Learned estimates of DFT results for real and hypothetical materials (not calculations)

crystal, symmetry, case, method, result
Sr3P4, Fdd2, at 300 K, ML-r²SCAN+rVV10, lattice thermal conductivity without isotope scattering 2.67 W/m-K
Ge3P4, P-43m, temperature: 300, ML-r2SCAN meta-GGA, "average LTC at 300 K excluding isotope scattering, from r2SCAN Boltzmann transport calculations 29.5 W/m-K"
monoclinic AlBe2AgS4, Pc, -, ML-r2SCAN meta-GGA, "average LTC at 300 K excluding isotope scattering, from r2SCAN Boltzmann transport calculations 5.3 W/m-K"
Sr3Al2O6, R-3m, -, ML-r²SCAN+rVV10, "average LTC at 300 K excluding isotope scattering, from r2SCAN Boltzmann transport calculations 2.47 W/m-K"
tetragonal Be15Te4Se8O3, I-4, temperature: 300, ML-r2SCAN meta-GGA, "average LTC at 300 K excluding isotope scattering, from r2SCAN Boltzmann transport calculations 31.1 W/m-K"
Sr2PaP3, Fddd, at 300 K, ML-r²SCAN+rVV10, lattice thermal conductivity without isotope scattering 6.2 W/m-K
monoclinic HgS (mercuric sulfide), C2/m, at 300 K, ML-r²SCAN+rVV10, lattice thermal conductivity without isotope scattering 1.73 W/m-K
tetragonal ordered NiHf0.5Zr0.5S3, I41md, temperature: 300, ML-r²SCAN+rVV10, "average LTC at 300 K excluding isotope scattering, from r2SCAN Boltzmann transport calculations 3.6 W/m-K"
SrBi2O4, C2/m, -, ML-r²SCAN+rVV10, "average LTC at 300 K excluding isotope scattering, from r2SCAN Boltzmann transport calculations 3.15 W/m-K"
orthorhombic CoPoWO6, Pbca, temperature: 300, ML-r²SCAN+rVV10, "average LTC at 300 K excluding isotope scattering, from r2SCAN Boltzmann transport calculations 2.76 W/m-K"
AgB2PO6, C2/c, at 300 K, ML-r2SCAN meta-GGA, lattice thermal conductivity without isotope scattering 2.25 W/m-K
trigonal RuRhBaO6, P312, at 300 K, ML-r2SCAN meta-GGA, lattice thermal conductivity without isotope scattering 5.3 W/m-K
stannite copper magnesium tin sulfide, -, -, ML-r²SCAN+rVV10, "average LTC at 300 K excluding isotope scattering, from r2SCAN Boltzmann transport calculations 6.1 W/m-K"
trigonal Sr2SI2, P-3m1, -, ML-r²SCAN+rVV10, "average LTC at 300 K excluding isotope scattering, from r2SCAN Boltzmann transport calculations 1.89 W/m-K"
triclinic SnZnTl2B2O7, P1, -, ML-r2SCAN meta-GGA, "average LTC at 300 K excluding isotope scattering, from r2SCAN Boltzmann transport calculations 0.88 W/m-K"
CuAs2Pb2AuS6, P-1, temperature: 300, ML-r2SCAN meta-GGA, "average LTC at 300 K excluding isotope scattering, from r2SCAN Boltzmann transport calculations 0.49 W/m-K"
monoclinic VSi31O64, C2, at 300 K, ML-r2SCAN meta-GGA, lattice thermal conductivity without isotope scattering 2.71 W/m-K
rhombohedral CdF2 (cadmium(II) fluoride), R-3m, at 300 K, ML-r²SCAN+U+rVV10, lattice thermal conductivity without isotope scattering 4.1 W/m-K
triclinic ordered BaHfCu2Se0.5S3.5, P1, at 300 K, ML-r2SCAN meta-GGA, lattice thermal conductivity without isotope scattering 0.74 W/m-K
trigonal K2TeSe4, P3m1, temperature: 300, ML-r²SCAN+rVV10, "average LTC at 300 K excluding isotope scattering, from r2SCAN Boltzmann transport calculations 0.59 W/m-K"
triclinic CaSr2Ge3Se6, P-1, at 300 K, ML-r²SCAN+rVV10, lattice thermal conductivity without isotope scattering 1.15 W/m-K
monoclinic C9H8MgN2O6, Cc, at 300 K, ML-r²SCAN+rVV10, lattice thermal conductivity without isotope scattering 1.87 W/m-K
tetragonal GaOBr (gallium oxybromide), P4/nmm, at 300 K, ML-r²SCAN+rVV10, lattice thermal conductivity without isotope scattering 7.7 W/m-K
Ba2CaBi2, Cmc21, -, ML-r²SCAN+rVV10, "average LTC at 300 K excluding isotope scattering, from r2SCAN Boltzmann transport calculations 1.03 W/m-K"
monoclinic Mo2TiNa2I6O24, Cc, at 300 K, ML-r2SCAN meta-GGA, lattice thermal conductivity without isotope scattering 1.02 W/m-K
monoclinic V8MnMg4Ca3O28, C2, at 300 K, ML-r²SCAN+U, lattice thermal conductivity without isotope scattering 2.95 W/m-K
orthorhombic TiBiSbO6, Pna21, temperature: 300, ML-r2SCAN meta-GGA, "average LTC at 300 K excluding isotope scattering, from r2SCAN Boltzmann transport calculations 2.57 W/m-K"
orthorhombic Ac3AsO7, Cmcm, -, ML-r2SCAN meta-GGA, "average LTC at 300 K excluding isotope scattering, from r2SCAN Boltzmann transport calculations 2.41 W/m-K"
monoclinic ordered Hg0.5Zn0.5Te0.25S0.75, C2, -, ML-r²SCAN+rVV10, "average LTC at 300 K excluding isotope scattering, from r2SCAN Boltzmann transport calculations 0.82 W/m-K"
BaGa2Ge2O8, Pn-3, -, ML-r2SCAN meta-GGA, "average LTC at 300 K excluding isotope scattering, from r2SCAN Boltzmann transport calculations 2.72 W/m-K"
tetragonal Tl2Ba4Te2Se5, P4/mbm, -, ML-r²SCAN+rVV10, "average LTC at 300 K excluding isotope scattering, from r2SCAN Boltzmann transport calculations 0.72 W/m-K"
triclinic ZnNd3Sr2As3O3, P-1, at 300 K, ML-r2SCAN meta-GGA, lattice thermal conductivity without isotope scattering 2.85 W/m-K